Surrogate-model predictions for known or invented materials

We ran ML-HSE06 on interstitial Ba in BaHf7IrO16 (P1) (remark: further charges may be stable) and found that its (0/1-) level relative to the valence band maximum is 2.29 eV.
We ran ML-r2SCAN on the (21-30) surface of Rh3Be2As (P-3m1) and found that its surface energy per unit area is 1.53 J/m^2.
We ran ML-r2SCAN+rVV10 on Zr<sub>3</sub>Si<sub>2</sub>Ge<sub>3</sub> (P3, No. 143) and found that its bulk modulus is 126 GPa.
When Ni<sub>2</sub>Nb<sub>7</sub>Co (P-3, No. 147) is calculated with ML-PBEsol, the modulus of rigidity is 71 GPa.
We ran an ML model of a learned potential on amorphous Sb47Y45Ti8 oxynitride with 23% N and found that its volumetric mass density is 5.12 g/cm^3.
When La<sub>2</sub>CuSnO<sub>6</sub> (P2<sub>1</sub>/c, No. 14) is calculated with ML-PBEsol+U, the low-frequency dielectric constant is 23.0.
When C<sub>22</sub>H<sub>20</sub>I<sub>2</sub>N<sub>4</sub>O<sub>6</sub>W<sub>2</sub> (P-1, No. 2) is calculated with ML-r2SCAN+rVV10, the m<sub>h</sub>* is 10.6 m₀.
We ran ML-HSE06 on Cd<sub>9</sub>O<sub>2</sub>(VO<sub>4</sub>)<sub>4</sub>(OH)<sub>2</sub>(0 1 0) (P-1, No. 2) (from the bulk band edges) and found that its valence band maximum below the vacuum level is 7.53 eV.
When GaCCl<sub>6</sub>F(1 0 -1) (P-1, No. 2) is calculated with ML-r2SCAN+rVV10, the surface energy per unit area is 0.10 J/m^2.
When a-Se<sub>31</sub>Sb<sub>26</sub>In<sub>24</sub>Te<sub>19</sub> is calculated with ML-r2SCAN+rVV10 (remark: a learned potential made the glass), the volumetric mass density is 5.74 g/cm^3.
When Sr<sub>6</sub>CoN<sub>5</sub> (P6<sub>3</sub>/mcm, No. 193) is calculated with ML-r2SCAN, the estimated energy gap is 0.67 eV.
We ran ML-r2SCAN+rVV10 with HSE06 band edges on NiSb<sub>2</sub>(101) [Pnnm] on a KN<sub>3</sub>(001) [I4/mcm] substrate (remark: this method failed a lab check) and found that its Φ<sub>Bn</sub> is 3.34 eV.
When YAlGeS(0001) (P-3m1, No. 164) is calculated with ML-r2SCAN, the surface energy per unit area is 0.22 J/m^2.
When Ni<sub>3</sub>Te(1 1 0) (P4/mmm, No. 123) is calculated with ML-r2SCAN+rVV10, the surface energy per unit area is 0.76 J/m^2.
When Hf4AuC2 (Cmcm) is calculated with ML-r2SCAN, the intrinsic resistivity at 300 K is 41.2 μΩ·cm.
When amorphous Ge28Sb6S51Te15 is calculated with ML-r2SCAN+rVV10 (remark: a learned potential made the glass), the Young's modulus E is 18.6 GPa.